Note: every value here is a machine-learned estimate of the named method's result; none was calculated or measured. Some random noise has been added.

We report the ML-predicted hybrid DFT (HSE06) neutral-interstitial binding energy for a single Fe interstitial attached to the Ga3V cluster in diamond-cubic Ge (Fd-3m) as 2.4 eV.
Checked the ML-predicted hybrid DFT (HSE06) binding energy of the complex (energy cost of separating the pair) for neutral defects for the Be_{Si}–Sc_{Si} pair in zinc-blende Si0.5Ge0.5 (ordered alloy phase) and got about 0.9 eV.
Our ML-predicted hybrid DFT (HSE06) estimate of the E_b for neutral defects (energy cost of separating the pair) for an indium–fluorine defect pair (In_{Si}–F_{Si}) in diamond cubic silicon (Fd-3m) is 2.3 eV.
If you need the binding energy (neutral pair from neutral constituents, positive if bound) for the Fe_i-Fe_i associate in Si, ML-predicted hybrid DFT (HSE06) gives 0.7 eV.
System: an extra H atom between lattice sites added to a dopant-vacancy complex of composition Sb2V in silicon (Si); functional: ML-predicted hybrid DFT (HSE06); trapping energy (energy released when the neutral cluster binds one more neutral interstitial): about 2.3 eV.
We consider diamond cubic Si containing an interstitial N atom attached to the dopant-decorated vacancy Ga3V (remark: all defects neutral), for which the ML-predicted hybrid DFT (HSE06) incremental interstitial binding energy is 3.9 eV.
Next is a dopant-vacancy complex of composition P4V in α-germanium (remark: all defects neutral), where ML-predicted hybrid DFT (HSE06) puts the overall binding energy at about 6.0 eV.
The short answer is that the ML-predicted hybrid DFT (HSE06) binding energy (positive if they attract) (between neutral defects) for the C–Y complex (CGe–YSi) in zinc-blende Si₀.₅Ge₀.₅ (ordered alloy phase) is 2.04 eV.
Based on ML-predicted hybrid DFT (HSE06), the binding energy (positive if they attract) (between neutral defects) for the Na<sub>Ge</sub>–W<sub>i</sub> pair in zinc blende Si<sub>0.5</sub>Ge<sub>0.5</sub> (ordered alloy) is estimated at 2.4 eV.
Turning to a defect pair of a P dopant on a Ge site and a vanadium dopant on a Ge site in zinc-blende SiGe (F-43m, cubic, ordered arrangement of the alloy atoms), the ML-predicted hybrid DFT (HSE06) binding energy of the complex (neutral pair from neutral constituents, > 0 is attractive) amounts to 0.51 eV.
In ML-predicted hybrid DFT (HSE06), the sequential binding energy (energy with which the preformed neutral cluster holds one further neutral interstitial) associated with a vacancy decorated with four C on adjacent substitutional sites in α-Ge after capturing one Li atom in an interstitial position is 2.7 eV.
With the ML-predicted hybrid DFT (HSE06) functional, the total cluster binding energy for the P2Zn2V cluster in diamond cubic silicon (Fd3̄m, No. 227) (remark: all defects neutral) works out to 7.2 eV.
System: a beryllium dopant on a silicon site neighboring a manganese dopant on a germanium site in zinc-blende Si0.5Ge0.5 (#216, modeled as an ordered alloy); functional: ML-predicted hybrid DFT (HSE06); pair binding energy for neutral pair from neutral constituents (energy cost of separating the pair): about 0.5 eV.
